Rough figures, taken from calculations and perturbed at random

{"formula": "rhombohedral LaAlO3", "case": "Fe_i in charge state 0", "xc": "approximate HSE06", "remark": "At the highest saddle the closed shell isn't the lowest electronic state; If the spin changes on the way, to 2 unpaired electrons, the barrier in r2SCAN could be as low as 1.96 eV; If the spin changes on the way, to 2 unpaired electrons, the barrier in HSE06 could be as low as 1.80 eV", "kinetic barrier to long-range diffusion (in all three dimensions) [eV]": 2.68}
{"formula": "monoclinic ZrO2", "case": "Sn in interstitial configuration in charge state +4", "xc": "approximate r2SCAN", "migration barrier (along [1 0 1]) [eV]": 2.05}
{"formula": "YOF", "sg": "R-3m", "case": "magnesium migration by the interstitial mechanism, rhombohedral, charge +2", "xc": "approximate r2SCAN", "remark": "The lowest form's or the saddle's largest moves, in the smaller cell and then in HSE06, add up to over 0.8 Å, so HSE06's value is less sure", "long-range migration barrier (in all three dimensions) [eV]": 3.04}
{"formula": "Si", "sg": "Fd-3m", "case": "Al_Si–V_Si complex, q = -1, diamond-cubic", "xc": "approximate r2SCAN", "remark": "In r2SCAN, at the lowest form, the triplet lies only +0.06 eV from the closed shell before it relaxes, and it has a path only in the smaller cell", "rate-limiting migration barrier (in all three dimensions) [eV]": 1.18}
{"formula": "Au", "sg": "Fm-3m", "case": "Ni_Au bound to a nearest-neighbour Au vacancy, fcc", "xc": "approximate r2SCAN", "remark": "2 of the search's elastic bands or relaxations gave no result, which could hide a lower path", "activation energy for migration (in all three dimensions) [eV]": 0.73}
{"formula": "InP", "sg": "F-43m", "case": "interstitial Ti atom with charge +2, zinc-blende, unpaired electrons: 2", "xc": "approximate r2SCAN", "migration enthalpy (in all three dimensions) [eV]": 1.63}
{"formula": "ZnO", "sg": "P63mc", "case": "Ar interstitial carrying total charge 0, wurtzite", "xc": "approximate HSE06", "migration enthalpy (within the (0 0 1) plane) [eV]": 0.21}
{"formula": "rutile titanium dioxide", "case": "interstitial vanadium diffusion, 5+ charge state", "xc": "approximate DFT (r2SCAN)", "remark": "In r2SCAN a form with the displaced host atom further from the guest, or the host further rearranged, lies up to 0.3 eV below the lowest compact form", "migration barrier height along [0 0 1] [eV]": 0.48}